crystal & space group & system & functional & remark & result \\
\hline
bcc tantalum metal & - & dilute-limit Te incorporation & ML-r²SCAN & - & solution energy relative to the elemental solute 0.18 eV \\
Cs2WSe2S2 & Pnma & neutral S vacancy (V_S), S-rich regime & ML-r²SCAN & - & E_form 3.35 eV \\
WIr/InAs(100) stack & - & - & ML-r²SCAN & - & areal energy density of the interface 1.30 J/m^2 \\
Ta(100)/1L h-BN & - & - & ML-r2SCAN+rVV10 with HSE06 band edges & this method failed a lab check & electron Schottky barrier 1.68 eV \\
SiGe (Ge fraction 0.90625)–ZnSeTe (Te fraction 0.1875) heterointerface (substrate: ZnSe(001)) & - & - & ML-HSE06 + SOC & this method failed a lab check & conduction band discontinuity ΔE_c (positive if higher in ZnSe0.8125Te0.1875) 0.10 eV \\
TiNbAl2 & I4/mmm & (301) surface & ML-r²SCAN & - & electron work function 4.16 eV \\
Pt4Cu3Al & I4/mmm & (001) surface & ML-r²SCAN & - & surface energy γ 2.01 J/m^2 \\
In5Fe9Co3Ru2Pt6 & Cm & - & ML-r²SCAN & - & plasma frequency 3.98 eV \\
PbOSe(001) & P4/nmm & - & ML-r²SCAN & - & ionization potential 5.34 eV \\
InGaSb (In fraction 0.5)–Al0.5625Ga0.4375As0.125Sb0.875 heterointerface (substrate: In0.4375Al0.5625Sb(001)) & - & - & ML-HSE06 + SOC & this method failed a lab check & conduction band discontinuity ΔE_c (positive if higher in Al0.5625Ga0.4375As0.125Sb0.875) 0.44 eV \\
a-(SiO2)0.511(CaO)0.378(Al2O3)0.111 & - & - & ML-r²SCAN & a learned potential made the glass & DC dielectric constant 7.8 \\
CdSiAsSe4(010) & P2 & - & ML-r2SCAN+rVV10 & - & surface energy γ 0.31 J/m^2 \\
I4/mmm Cs2HgO2(110) on I-42d CuGaS2(110) & - & - & ML-r2SCAN+rVV10 & this method failed a lab check & separation work 0.68 J/m^2 \\
TlBiS2(0001) covered by HfB12(110) & - & - & ML-r2SCAN+rVV10 with HSE06 band edges & this method failed a lab check & electron Schottky barrier -0.35 eV \\
amorphous Si60W26Y7Zr7 oxynitride with 34% N & - & - & ML-r2SCAN+rVV10 & a learned potential made the glass & formation energy -2.19 eV/atom \\
Sr3MnSnO7 & I4mm & - & ML-r2SCAN+U & - & shear modulus μ 85 GPa \\
Li4MgAs2O10 & Ama2 & - & ML-HSE06 with spin-orbit coupling where it matters, over all directions & - & average electron effective mass 1.66 mₑ \\
Sc3V & Pm-3n & (310) surface & ML-r²SCAN & - & electron work function 3.27 eV \\
In0.75Ga0.25As0.875Sb0.125/CdS0.9375Te0.0625 on InP(001) & - & - & ML-HSE06 + SOC & this method failed a lab check & conduction band discontinuity ΔE_c (positive if higher in CdS0.9375Te0.0625) 0.20 eV \\
Ta3Zn gate electrode on a-ZrO2, with 4.5 O/nm² at the interface & - & - & ML-r²SCAN & a learned potential made the glass; this method failed a lab check & EWF 3.95 eV \\
Fr2AlCoB2F13 & Pm & - & ML-r2SCAN+U & without LO-TO splitting & highest Γ-point phonon frequency 1148 cm⁻¹ \\
PbZn16Si7O40 & Pm & Zn vacancy (V_Zn), growth conditions giving the lowest defect formation energy & ML-r2SCAN with HSE06 band edges & further charges may be stable & defect formation enthalpy with the Fermi energy at midgap 2.31 eV \\
amorphous Hf61Ta24Y15 oxide & - & - & ML-r²SCAN & a learned potential made the glass & DC dielectric constant 19.4 \\
Nb2BeSn3 & Fd-3m & - & ML-r²SCAN & - & compression modulus 110 GPa \\